Neither calculated nor measured, every value below is a machine-learned model's estimate of what the named method would find. Some random noise has been added.

With exchange and correlation described by ML-DFT-r2SCAN, the segregation energy (energy change on moving the dopant from inside the semiconductor to its most stable interface site) for sulfur at a site normally held by Ge in the interfacial region of NiSi2 (fluorite type)/Ge(110) (remark: an idealized interface) is -1.8 eV.
Note that the ML-DFT-HSE06 binding energy (positive if they attract) (between neutral defects) for an Au-for-Si substitution complexed with a Ga-for-Ge substitution in zinc-blende SiGe (long-range-ordered alloy) is 0.5 eV.
As for the O–Sc complex (O_Si–Sc_i) in zincblende Si0.5Ge0.5 (No. 216, ordered arrangement of the alloy atoms), the binding energy (positive if they attract) (between neutral defects) with ML-DFT-HSE06 comes out at about 2.9 eV.
In the case of an added vanadium atom on top of the layer directly beside an added sodium atom on top of the layer in MoS2 monolayer, the neutral-state binding energy from ML-DFT-HSE06 is about 0.75 eV.
The ML-DFT-HSE06 binding energy (positive if they attract) (between neutral defects) for interstitial O next to interstitial Zn in wurtzite ZnO (P63mc) is about 3.0 eV.
In the ML-DFT-HSE06 description of the Nb_Ga-Mo_i associate in CuAu-type In0.5Ga0.5As (modeled as an ordered alloy), the Eb (neutral pair from neutral constituents, positive if bound) is 1.7 eV.
According to ML-DFT-HSE06, the complex binding energy for neutral defects (positive if bound) for a nearest-neighbor Br_Si–Au_i pair in silicon (Si) equals 2.2 eV.
For arsenic on a host lattice site sitting between the Au film and the Si(100) surface (remark: an idealized interface), the bulk-to-interface transfer energy (dopant energy at the best interface site minus that in the semiconductor) at the ML-DFT-r2SCAN level of theory is -1.0 eV.
With the ML-DFT-HSE06 functional, the complex binding energy (> 0 is attractive) for neutral pair from neutral constituents for a defect pair of a Ta interstitial and a Cr interstitial in tungstenite (tungsten disulphide) (P6$_3$/mmc, No. 194) works out to 1.5 eV.
The energy of segregation (dopant at the optimal interface site minus dopant in the semiconductor) for selenium at a site normally held by Si at the TaB (relaxed from COD 2310099)/SiGe(110) interface (remark: an idealized interface), according to ML-DFT-r2SCAN, is -2.5 eV.
Result for silver at an interstitial site at the interface that Si(100) forms with Nb2Se (relaxed from COD 2106860) (remark: an idealized interface), ML-DFT-r2SCAN level, best-site segregation energy: -1.55 eV.
Turning to interstitial fluorine attached to a dopant-vacancy complex of composition Bi4V in diamond cubic Si (Fd-3m) (remark: all defects neutral), the ML-DFT-HSE06 interstitial-to-cluster binding energy amounts to 0.1 eV.
Estimated best-site segregation energy for the In_Si substitutional defect at the junction of Ti3Cu4 and Si(110) (remark: an idealized interface) (ML-DFT-r2SCAN): -1.51 eV.
Result for Ta(110) on polar orthorhombic hafnia-type HfO2(110) with 1.1e15 atoms/cm² of boron trapped beneath the film (remark: not checked against measurements), ML-DFT-r2SCAN level, work of adhesion (energy per area to part the interface into relaxed surfaces, leaving the impurity where the energy is lower): 1.2 J/m².
With ML-DFT-HSE06, the binding energy (positive if they attract) (between neutral defects) for the (Ta_{i} + Re_{Ge}) complex in zinc-blende Si0.5Ge0.5 (long-range-ordered alloy) is 2.1 eV.
Using ML-DFT-HSE06, we find that the binding energy (positive if they attract) (between neutral defects) for As on Ti's site next to C on O's site in tetragonal SrTiO3 (I4/mcm) is 2.83 eV.
For Al(111) on B-terminated ZrB2(0001) with 0.44 ML of aluminum trapped beneath the film (remark: not checked against measurements), we find the ML-DFT-r2SCAN relaxed separation work to be 1.61 J/m².
